Calculated results with some random noise added

bixbyite In2O3 (Ia-3), H in an interstitial position paired with C replacing O (H_i–C_O) by approximate HSE06 (remark: the host may rearrange around C_O–H_i(+5); C_O–H_i(+5) may not be converged; the host may rearrange around C_O–H_i(+3)) -> transition level above valence band (+5/+3) 1.6 eV
SiC (P63mc), migration of the N_Si–V_Si pair, 4H, charge state -2, unpaired electrons: 1 by approximate HSE06 -> migration barrier (within the (0 0 1) plane) 6.18 eV
ordered Hf0.5Zr0.5O2 (Pc), W replacing Hf paired with N replacing O (W_Hf–N_O), chemically ordered alloy by approximate HSE06 (remark: some electrons of N_O–W_Hf(-5) may be the host's own; N_O–W_Hf(-5) may not be converged; some electrons of W_Hf(-6) may be the host's own; W_Hf(-6) may not be converged; the host may rearrange around W_Hf(-6); a level of N_O–W_Hf may be missing) -> binding energy (positive if they attract) (Fermi level at the conduction band's bottom) -0.95 eV
2H-MoS2 (P63/mmc), O on S's site next to P on S's site by approximate HSE06 -> transition level above valence band (0/-1) -0.19 eV
C (Fd-3m), S on C's site next to interstitial H by approximate HSE06 -> binding energy (positive if they attract) (Fermi level at the conduction band's bottom) 1.7 eV
cubic Sc2O3 (Ia-3), Sc vacancy paired with Mg replacing Sc (V_Sc–Mg_Sc) by approximate HSE06 (remark: Mg_Sc–v_Sc(+2) can rearrange into a lower defect; the host may rearrange around Mg_Sc–v_Sc(+2); Mg_Sc–v_Sc(+1) can rearrange into a lower defect; the host may rearrange around Mg_Sc–v_Sc(+1)) -> transition level above valence band (+2/+1) 0.67 eV
monoclinic ZrO2 (P21/c), Sr on Zr's site next to a vacancy of O by approximate HSE06 (remark: at or just beyond a band edge in HSE06) -> transition level above valence band (-2/-3) 5.12 eV
cuprite (Cu2O), O vacancy paired with Na replacing Cu (V_O–Na_Cu) by approximate HSE06 -> binding energy (positive if they attract) (Na_Cu(0) + v_O(0) → Na_Cu–v_O(0)) -0.06 eV